Formula & Symmetry & Case & Method & Remark & Result \\
\hline
Rb2CeCoF8 & Cmmm & - & ML-HSE06 & - & estimated E_gap 2.09 eV \\
tetragonal BeHf2Si2(100) & P4/mbm & - & ML-r2SCAN & - & work function φ 4.35 eV \\
triclinic SrLi3PPbO6 & P-1 & - & ML-r2SCAN & without LO-TO splitting & top zone-centre optical mode 989 1/cm \\
tetragonal GaNi2Ti2Sb & I-42d & Pd incorporated on the Sb sublattice, at the chemical potential limit most favorable to the defect & ML-r2SCAN with HSE06 band edges & further charges may be stable & midgap formation energy 2.75 eV \\
EuZr2Zn3 & Pnma & (012) surface & ML-r2SCAN & - & E_surf 1.38 J m⁻² \\
Ce5VMg4 & P4/mmm & - & ML-r2SCAN & - & plasma frequency ωp 2.03 eV \\
CaPd4O8 & R-3m & neutral Ca vacancy, Ca-rich & ML-r2SCAN+U & - & ΔEf 8.75 eV \\
monoclinic RhLaCa2O6(010) & P2_1/c & - & ML-r2SCAN & - & E_surf 1.03 J m⁻² \\
β-Al1.5Ga0.5O3/β-AlGaO3 on β-Ga2O3(001) & - & - & an ML model of a dielectric-dependent hybrid + SOC & this method failed a lab check & valence band offset ΔEv (positive if lower in β-AlGaO3) -0.17 eV \\
junction between Zn0.125Cd0.875Se and In0.8125Al0.1875As on a (001) InP substrate & - & - & ML-HSE06 + SOC & this method failed a lab check & valence band offset ΔEv (positive if lower in In0.8125Al0.1875As) -0.73 eV \\
Hf0.75Al0.14La0.11Ox glass & - & - & ML-r2SCAN+rVV10 & a learned potential made the glass & E-modulus 139 GPa \\
TaN(100)/1L-MoS2 & - & - & ML-r2SCAN+rVV10 & - & rigid work of separation 1.63 J m⁻² \\
trigonal ZnBr2 & P-3m1 & temperature: 300 K & ML-r2SCAN+rVV10 & - & isotopically pure lattice thermal conductivity 1.92 W/mK \\
tetragonal CoRuLaGe2(101) & I-4m2 & - & ML-r2SCAN & - & work function φ 4.37 eV \\
tetragonal AuIrIn2Sr & I4mm & - & ML-r2SCAN & - & plasma frequency ωp 4.80 eV \\
tetragonal Cu7Ti2Y2Sb4P4 & P4_2/mnm & - & ML-r2SCAN+rVV10, quasi-harmonic to first order & - & r²SCAN orientation-averaged coefficient of linear thermal expansion at 300 K 13.3 10⁻⁶/K \\